Neural-network predictions for possibly hypothetical materials:

ML-r2SCAN predicts that orthorhombic LaNiIn4 (space group Cmce) has a ħω_p of 3.81 eV. ML-r2SCAN+rVV10 gives 82.4SnO2·10.7ZnO·4.3In2O3·2.7Ga2O3 glass (remark: a learned potential made the glass) a mass density (ρ) of 6.50 g cm⁻³. ML-r2SCAN+rVV10 with HSE06 band edges predicts that Ru(0001) on CaTiO3(100) (orthorhombic perovskite structure) has a barrier height ΦBn of 0.27 eV. ML-r2SCAN predicts that Ti-doped Ru at 700 K has a GB segregation free energy of -0.28 eV. ML-r2SCAN+rVV10 gives tetragonal SrScAl (space group P4/nmm) an estimated E_gap of 0.00 eV. ML-r2SCAN+rVV10 gives monoclinic C4H12NTi (space group C2/c) a hole effective mass mp* of 18.6 m₀. ML-r2SCAN+rVV10 predicts that the (20-21) surface of SrMg2Sb2 (space group P-3m1) has a surface energy of 0.68 J/m2. ML-r2SCAN+rVV10 predicts that V2B3(111) covered by WSi2(001) (remark: this method failed a lab check) has a work per unit area to separate the interface into two free surfaces of 3.72 J/m2.